Estimated by a model fitted to DFT

ML-predicted HSE run on monoclinic ZrO2 (space group P21/c), Be on Zr's site next to Lu on Zr's site (remark: shallow levels aren't counted) finished: transition level above valence band (-1/-3) = 1.84 eV
surrogate HSE run on 4H-carborundum, nearest-neighbor Ca_Si–Bi_C pair finished: binding energy (positive if they attract) (between neutral defects) = 3.64 eV
estimated HSE run on baddeleyite-type hafnium dioxide, nearest-neighbor Cr_i–In_Hf pair (remark: shallow levels aren't counted) finished: transition level below conduction band (+3/+2) = 4.33 eV
surrogate HSE run on ordered Hf0.5Zr0.5O2 (space group Pc, #7), nearest-neighbor Li_i–Y_Hf pair, ordered mixed crystal finished: binding energy (positive if they attract) (Y_Hf(0) + Li_i(+1) → Y_Hf–Li_i(+1)) = 0.09 eV
ML-predicted HSE run on aluminium nitride, nearest-neighbor La_Al–B_Al pair finished: binding energy (positive if they attract) (B_Al(+1) + La_Al(0) → B_Al–La_Al(+1)) = 0.98 eV
surrogate HSE run on diamond cubic Si (space group Fd-3m), As on Si's site next to interstitial Cu finished: binding energy (positive if they attract) (As_Si(+1) + Cu_i(0) → As_Si–Cu_i(+1)) = 0.04 eV
ML-HSE run on beta-gallia, nearest-neighbor V_Ga–Sc_Ga pair finished: binding energy (positive if they attract) (Fermi level at the host's own trapped hole's level) = -0.61 eV
ML-predicted HSE run on zinc-blende boron nitride, Br_i migration, singly negative finished: migration barrier = 2.62 eV